Approximate values from a learned model for known or invented materials.

With ML-DFT (r2SCAN), we obtain for Ni2Si in contact with H-terminated diamond (110) an energy per unit interface area of 1.10 J m⁻². With an ML model of a learned potential, we obtain for amorphous Ga77Al23 oxynitride with 21% N a density of 4.07 g/cm3.